Estimates, from a fitted model

The ML-estimated volume per atom of Zn$_2$NpGe$_2$O$_8$ is of order 13.2 Å³.